Estimated by a model fitted to DFT

{"formula": "anti-CdI2-type Ta2C(01−11) with a Ni(001) overlayer", "xc": "ML-r²SCAN+rVV10", "remark": "this method has passed no lab check, and failed one on pairs that react", "work of separation [J/m2]": 4.46}
{"formula": "trigonal TiTe2(0001)/tetragonal Ni2B(101) interface", "xc": "ML-r²SCAN+rVV10", "work of separation [J/m2]": 1.45}
{"formula": "P6/mmm ZrB2(0001) on P63mc BeO(0001)A", "xc": "ML-r²SCAN+rVV10", "remark": "this method failed a lab check: work of separation", "work of separation [J/m2]": 3.13}
{"formula": "α-Tl(0001)/monoclinic Zn2V2O7(110) interface", "xc": "ML-r²SCAN+rVV10", "remark": "this method failed a lab check: work of separation", "work of separation [J/m2]": 0.55}